Learned estimates of DFT results for possibly hypothetical materials.

When V4W3Fe (P4/mmm) is calculated with ML-r²SCAN, the plasma frequency is 5.08 eV. We ran ML-r²SCAN on FeMnTi2 (#123) and found that its plasma frequency is 4.84 eV.